# Values estimated by a neural network for materials that may not exist (not first-principles results)

At the ML-r2SCAN level, Y₄CS₂ (Cmmm, #65) shows a bulk modulus of 81 GPa. According to ML-r2SCAN, K₃PtIn₃O₈ (R-3m, #166) has an electron effective mass of 0.6 m_e. According to ML-r2SCAN, SrSeSn₂O₆ (P-1, #2) has a shear modulus of 20 GPa. According to ML-r2SCAN+U+rVV10, Mn₃H₁₃P₇O₁₇ (P1, #1) (remark: without LO-TO splitting) has a highest zone-center phonon of 2978 cm-1. At the ML-r2SCAN+rVV10 with HSE06 band edges level, P63/mmc Ru(10-10) on R-3m Al4C3(0001) (remark: this method failed a lab check) shows an electron barrier of 0.8 eV. According to ML-r2SCAN, crystalline NbC on amorphous ZrO2 (remark: a learned potential made the glass) has a unrelaxed work of separation of 1.8 J/m². At the ML-r2SCAN level, SrLa₂Cu₆ (P6/mmm, #191) shows a plasma frequency of 4.4 eV. At the ML model of a dielectric-dependent hybrid+SOC level, the junction between SrSn₀.₇₅Ge₀.₂₅O₃ and KTaO₃ on LSAT(001) (remark: this method failed a lab check) shows a hole barrier from the first layer into the second of -0.2 eV.